Learned estimates of DFT results for materials that may not exist (not calculations)

[ML-r2SCAN+rVV10 with HSE06 band edges] Pnma Ca2Ge(011) on F-43m AlSb(110): VBO (Ca2Ge relative to AlSb) = 0.58 eV
[ML-r2SCAN+rVV10] Cl6HgLiSb (C2, #5): hole mass = 1.69 m₀
[ML-r2SCAN+rVV10 with HSE06 band edges] Ta2O5(100)/Ca2PI(10-14) interface: VBO (Ta2O5 relative to Ca2PI) = -3.67 eV
[ML-r2SCAN+rVV10 with HSE06 band edges] Rb3Na(O2)4 (I-42m), S on O's site (remark: further charges may be stable): acceptor level (0/-) above Ev = 3.13 eV